formula, symmetry, functional, formation energy with SOC [eV per atom]
Cs2ScPu3O12, C2, ML-r2SCAN meta-GGA, -2.79
tetragonal Ca-Ir-Y compound CaIrY6, I4_1/a, ML-r2SCAN meta-GGA, -0.27
tetragonal magnesium rhodium iridium nitride MgRh2IrN, P4/mmm, ML-r2SCAN meta-GGA, -0.27
hexagonal Ba-Ga compound BaGa3, P6_3/mmc, ML-r2SCAN meta-GGA, -0.42
CuMn2WN4, I-4, ML-r2SCAN meta-GGA, -0.40
tetragonal Ba3Ca2Bi5Pd4Rh2, P4/mmm, ML-r2SCAN+rVV10, -0.70
monoclinic Ba4BiAsI2, P2/m, ML-r2SCAN+rVV10, -1.67
monoclinic cadmium vanadium iodide CdVI4, C2/m, ML-r2SCAN+U+rVV10, -0.73